Values estimated by a neural network for real and hypothetical materials.

Hf2V3Rh in R-3m, No. 166 | ML-r2SCAN meta-GGA | Im ε_inter at ħω = 1 eV: 55.4
Rb3Ca4GeP3Se8 in P2/m, No. 10 | ML-r2SCAN meta-GGA | frequency of the highest phonon mode: 474 cm⁻¹